Within ML-r2SCAN meta-GGA, Co3Lu on an a-HfO2 substrate, with 2 interfacial O atoms per nm² (remark: a learned potential made the glass; this method failed a lab check) is found to have a WF_eff of 3.77 eV. LuTa on an a-SiO2 substrate was studied in ML-r2SCAN meta-GGA (remark: a learned potential made the glass; this method failed a lab check), where its WF_eff equals 3.30 eV.